# Predictions of a model fitted to DFT for real and hypothetical materials (not simulated directly)

Formula; Symmetry; Case; Method; Remark; Result
orthorhombic Sc5MnCo6; Immm, No. 71; -; ML-DFT (r2SCAN); -; plasma frequency 3.57 eV
monoclinic FeW7Se16; P21, No. 4; -; ML-r²SCAN+rVV10; -; predicted energy band gap 0.10 eV
Zr5Ni14Pd21; P1; -; ML-DFT (r2SCAN); -; shear modulus μ 64 GPa
tetragonal K4NiTe2; P4/mmm, No. 123; neutral missing tellurium atom (V_Te), μ_Te at the Te-rich limit; ML-r²SCAN+rVV10; -; E_form 4.03 eV
Ba0.5Sr0.5HfO3/CaSn0.25Ti0.75O3 on GdScO3(001); -; -; an ML model of a dielectric-dependent hybrid+SOC; this method failed a lab check; conduction band offset of CaSn0.25Ti0.75O3 with respect to Ba0.5Sr0.5HfO3 -1.60 eV
rhombohedral Lu3GdO6; R-3, No. 148; missing oxygen atom (V_O), in the growth regime where the defect forms most readily; ML-r²SCAN with HSE06 band edges; further charges may be stable; formation energy with the Fermi level at midgap -0.55 eV
tetragonal Zn3In8Ga; P422, No. 89; (110) surface plane; ML-DFT (r2SCAN); -; work function φ 4.05 eV
junction between HgMgTe (Hg content 12.5%) and CdMgTe (Cd content 37.5%), pseudomorphic on CdTe(110); -; -; ML-HSE06+SOC; this method failed a lab check; conduction band offset of Cd0.375Mg0.625Te with respect to Hg0.125Mg0.875Te -0.01 eV
amorphous Si58C21H10N11 at 2.433 g/cm³; -; -; ML-DFT (r2SCAN); a learned potential made the glass; static relative permittivity 13.3
amorphous Sn42Hf7Se51; -; -; ML-r²SCAN+rVV10; a learned potential made the glass; Young's modulus (Y) 28.7 GPa
film of Ga2Se3(010) on GaSb(100), fit 4; -; -; ML-r²SCAN+rVV10; this method failed a lab check; W_sep 0.70 J/m^2
amorphous Si0.53Y0.28Sr0.19O1.548N0.081; -; -; an ML model of a learned potential; -; ρ 3.66 g cm⁻³
amorphous Co47B21Ti13Fe19; -; -; ML-DFT (r2SCAN); "a learned potential made the glass; the modulus is about 15% above a fully relaxed glass's"; Young's modulus (Y) 179 GPa
double perovskite Ca2FeTaO6; -; calcium vacancy (V_Ca) diffusion, ion charge: 2, path: the easiest; ML-HSE06 on a learned potential's paths; -; migration energy ΔEm 2.84 eV
rhombohedral LiFeAlH6; R3, No. 146; -; ML-hybrid DFT (HSE06); -; predicted energy band gap 3.42 eV
tetragonal SrCuAl3; I4mm, No. 107; -; ML-DFT (PBEsol); -; electron-phonon resistivity at 300 K 10.2 uOhm cm